However they are worded, all statements below give machine-learned estimates of the named method's results, not calculations or measurements. Some random noise has been added.

We report the ML-predicted HSE06 binding energy (energy cost of separating the pair) for neutral pair from neutral constituents for a complex of O in an interstitial position and an Ag-for-Ge substitution in zincblende SiGe (alloy with ordered site occupancy) as about 0.46 eV.
Within the ML-predicted r2SCAN+rVV10 approximation, the relaxed separation work for the Ta(110)/AlF3(11-20) interface with 2.9 atoms of N per square nanometre (remark: this method failed a lab check: a work of adhesion's change between two substrates) takes the value 0.6 J m-2.
We consider the defect in silicon made by adding the S_i defect to a vacancy whose nearest neighbours include one Ge, for which the ML-predicted HSE06 incremental binding energy (separate cluster and interstitial minus the combined complex, all neutral) is 5.34 eV.
Density functional theory with ML-predicted HSE06 puts the incremental binding energy (separate cluster and interstitial minus the combined complex, all neutral) for the defect in germanium made by adding the Ag_i defect to a monovacancy with one Bi substituted in its first shell at 2.7 eV.
The ML-predicted HSE06 number for the pair binding strength (energy by which the neutral pair lies below its separate neutral constituents) of a single H adatom as a nearest neighbour of an extra Ti atom on the monolayer in 1L-WSe2 is 1.9 eV.
We consider Te on a host lattice site at the Ca/SiGe(001) interface (remark: an idealized interface), for which the ML-predicted r2SCAN segregation energy is about -3.56 eV.
The entry for Sr on Si's site next to interstitial Ti in diamond cubic Si (Fd-3m) records the ML-predicted HSE06 complex binding energy for neutral defects (positive if bound) as 2.55 eV.
Note that the ML-predicted r2SCAN+rVV10 relaxed work of separation (impurity left on the energetically preferred surface) for Cr(110) deposited over C impurities at 8.7e14 cm⁻² on LaOBr(001) (remark: this method failed a lab check: a work of adhesion's change between two substrates) is 0.2 J m-2.
The short answer is that the ML-predicted r2SCAN+rVV10 film-substrate work of separation (including relaxation, with the impurity remaining on the surface where it is more stable) for the Fe(110)/PdCoO2(01-12) stack with an amount of P equivalent to 0.20 ML between the layers (remark: this method has passed no lab check, and failed one on pairs that react) is 2.4 J m-2.
For a H interstitial neighboring a Ru interstitial (H_{i}–Ru_{i}) in A-lanthana, ML-predicted HSE06 gives the E_bind (neutral pair from neutral constituents, energy released on pairing) as 1.1 eV.
ML-predicted r2SCAN bulk-to-interface segregation energy for a substitutional Te atom at an interface site in the VSi2 (CrSi2 type)/Ge(110) stack (remark: an idealized interface): -2.73 eV.
Note on the alpha-FeSi2/Si(001) heterointerface hosting the In_Si substitutional defect (remark: an idealized interface): segregation energy with ML-predicted r2SCAN is about -1.6 eV.
The table lists the ML-predicted HSE06 association energy (isolated defects minus complex) for neutral pair from neutral constituents for the Ge-Ni pair (Ge_In–Ni_i) in zinc-blende indium monophosphide as 0.4 eV.
